## Ba$_{4}$MgSi$_{2}$N$_{6}$ (Fddd), C$_\text{N}$, in the growth limit that most favours this defect
ML-r2SCAN with HSE06 band edges results
remark: further charges may be stable
formation energy at the VBM for charge state +1: 1.7 eV

## Ag$_{2}$BeSiS$_{4}$ (Pmn2$_{1}$), Rh$_\text{S}$, in the growth limit that most favours this defect
ML-r2SCAN with HSE06 band edges results
remark: further charges may be stable
formation energy at the VBM for charge state +1: 2.0 eV

## Cu2SiS3 (Cc), F on S's site, in the growth that favours it most
ML-r2SCAN with HSE06 band edges results
remark: further charges may be stable
formation energy at the VBM for charge state +1: 0.6 eV

## MgHg$_{2}$W$_{3}$O$_{12}$ (P2$_{1}$/c), Mg$_\text{i}$, in the growth limit that most favours this defect
ML-r2SCAN with HSE06 band edges results
remark: further charges may be stable
formation energy at the VBM for charge state +1: 0.6 eV

## Sr$_{3}$Mg$_{2}$Cu$_{2}$As$_{4}$ (P$\bar{3}$m1), S$_\text{As}$, in the growth limit that most favours this defect
ML-r2SCAN with HSE06 band edges results
remark: further charges may be stable
formation energy at the VBM for charge state +1: 0.9 eV

## Mg$_{3}$Se$_{2}$S (Cc), H$_\text{i}$, in the growth limit that most favours this defect
ML-r2SCAN+rVV10 with HSE06 band edges results
remark: further charges may be stable
formation energy at the VBM for charge state +1: 0.0 eV

## BaW$_{2}$TeO$_{9}$ (P2$_{1}$), Li$_\text{i}$, in the growth limit that most favours this defect
ML-r2SCAN with HSE06 band edges results
remark: further charges may be stable
formation energy at the VBM for charge state +1: -2.0 eV

## La$_{4}$Si$_{2}$O$_{7}$Se$_{3}$ (I4$_{1}$/amd), H$_\text{i}$, in the growth limit that most favours this defect
ML-r2SCAN with HSE06 band edges results
remark: further charges may be stable
formation energy at the VBM for charge state +1: -0.1 eV

## AgGaSiS$_{4}$ (I$\bar{4}$), Sr$_\text{Ag}$, in the growth limit that most favours this defect
ML-r2SCAN with HSE06 band edges results
remark: further charges may be stable
formation energy at the VBM for charge state +1: -0.2 eV

## Nb$_{2}$PS$_{10}$ (P2$_{1}$2$_{1}$2), Cl$_\text{S}$, in the growth limit that most favours this defect
ML-r2SCAN+rVV10 with HSE06 band edges results
remark: further charges may be stable
formation energy at the VBM for charge state +1: 0.8 eV

## BeSiAsP (I2$_{1}$2$_{1}$2$_{1}$), Cr$_\text{Be}$, in the growth limit that most favours this defect
ML-r2SCAN with HSE06 band edges results
remark: further charges may be stable
formation energy at the VBM for charge state +1: 0.7 eV

## Zn$_{2}$CdTe$_{3}$ (Cc), Cd$_\text{Te}$, in the growth limit that most favours this defect
ML-r2SCAN+rVV10 with HSE06 band edges results
remark: further charges may be stable
formation energy at the VBM for charge state +1: 1.6 eV

## AgHg$_{2}$AlTe$_{4}$ (I$\bar{4}$2m), Ti$_\text{Hg}$, in the growth limit that most favours this defect
ML-r2SCAN+rVV10 with HSE06 band edges results
remark: further charges may be stable
formation energy at the VBM for charge state +1: 0.6 eV

## Zr$_{2}$N$_{2}$S (P$\bar{3}$m1), N$_\text{i}$, in the growth limit that most favours this defect
ML-r2SCAN with HSE06 band edges results
remark: further charges may be stable
formation energy at the VBM for charge state +1: 4.0 eV

## MgTa$_{2}$Ir$_{3}$Sb$_{3}$ (Cc), Sn$_\text{Sb}$, in the growth limit that most favours this defect
ML-r2SCAN with HSE06 band edges results
remark: further charges may be stable
formation energy at the VBM for charge state +1: 0.8 eV

## SrBr2 (Pnma), Fe on Sr's site, in the growth that favours it most
ML-r2SCAN with HSE06 band edges results
remark: further charges may be stable
formation energy at the VBM for charge state +1: -0.5 eV